formula	space group	theory	enthalpy of formation [eV per atom]
CaSi4BiIr2	P1, no. 1	ML-r2SCAN+rVV10	-0.5
MgV2CoPdO8	C2/m, no. 12	ML-r2SCAN+U	-2.0
CaMoPd8C2	P6/mmm, no. 191	ML-r2SCAN	-0.1
Rb2ScInBr6	Fm-3m, no. 225	ML-r2SCAN+rVV10	-1.7
Zr3TiFe12Pt2	F-43m, no. 216	ML-r2SCAN	-0.3
Co2RuGa4	I4/mmm, no. 139	ML-r2SCAN	-0.2
La2O3	P-1	ML-r2SCAN+D4	-3.7
ThOF2	P-3c1	ML-r2SCAN+rVV10	-3.9
ErP6HPdO18	R3	ML-r2SCAN+U	-2.4
VW4Zr	Imm2, no. 44	ML-r2SCAN	0.0
Ba6Sr3Cu3SnO14	Cm	ML-r2SCAN	-2.3
La2RuSi	R3m, no. 160	ML-r2SCAN	-0.6